{"formula": "largely disordered Cd3Al on amorphous Al2O3 with 2 O/nm² between them", "xc": "ML-r2SCAN", "remark": "a learned potential made the glass; this method failed a lab check", "eWF [eV]": 4.2}
{"formula": "amorphous HfO₂ with a MnSi overlayer", "xc": "ML-r2SCAN", "remark": "a learned potential made the glass; this method failed a lab check", "eWF [eV]": 4.1}
{"formula": "amorphous Al₂O₃ with a crystalline Mo₃TaC₄ overlayer", "xc": "ML-r2SCAN", "remark": "a learned potential made the glass; this method failed a lab check", "eWF [eV]": 4.1}
{"formula": "amorphous SiO₂ with a Si₃Ti overlayer", "xc": "ML-r2SCAN", "remark": "a learned potential made the glass; this method failed a lab check", "eWF [eV]": 4.2}
{"formula": "crystalline HfW on amorphous Al2O3", "xc": "ML-r2SCAN", "remark": "a learned potential made the glass; this method failed a lab check", "eWF [eV]": 3.8}
{"formula": "amorphous ZrO₂ with a Bi₃Ta overlayer", "xc": "ML-r2SCAN", "remark": "a learned potential made the glass; this method failed a lab check", "eWF [eV]": 4.4}
{"formula": "amorphous Al₂O₃ with a crystalline HfMoC₂ overlayer", "xc": "ML-r2SCAN", "remark": "a learned potential made the glass; this method failed a lab check", "eWF [eV]": 3.9}
{"formula": "Bi3Cu on amorphous SiO2", "xc": "ML-r2SCAN", "remark": "a learned potential made the glass; this method failed a lab check", "eWF [eV]": 4.1}
{"formula": "amorphous HfSiO₄ with a largely disordered LaZr overlayer", "xc": "ML-r2SCAN", "remark": "a learned potential made the glass; this method failed a lab check", "eWF [eV]": 3.7}
{"formula": "amorphous HfO₂ with a Ru₃W overlayer, interfacial oxygen 2 nm⁻²", "xc": "ML-r2SCAN", "remark": "a learned potential made the glass; this method failed a lab check", "eWF [eV]": 4.4}
{"formula": "Ti3Re on amorphous Al2O3 with 4.5 O/nm² between them", "xc": "ML-r2SCAN", "remark": "a learned potential made the glass; this method failed a lab check", "eWF [eV]": 3.8}
{"formula": "amorphous ZrO₂ with an Y₃Al overlayer, interfacial oxygen 7 nm⁻²", "xc": "ML-r2SCAN", "remark": "a learned potential made the glass; this method failed a lab check", "eWF [eV]": 3.5}
{"formula": "amorphous ZrO₂ with a PtHf overlayer", "xc": "ML-r2SCAN", "remark": "a learned potential made the glass; this method failed a lab check", "eWF [eV]": 3.8}
{"formula": "amorphous ZrO₂ with a NbCr overlayer", "xc": "ML-r2SCAN", "remark": "a learned potential made the glass; this method failed a lab check", "eWF [eV]": 3.9}
{"formula": "amorphous HfSiO₄ with a Cd₃Co overlayer", "xc": "ML-r2SCAN", "remark": "a learned potential made the glass; this method failed a lab check", "eWF [eV]": 4.0}
{"formula": "NbSc on amorphous Al2O3 with 7 O/nm² between them", "xc": "ML-r2SCAN", "remark": "a learned potential made the glass; this method failed a lab check", "eWF [eV]": 3.3}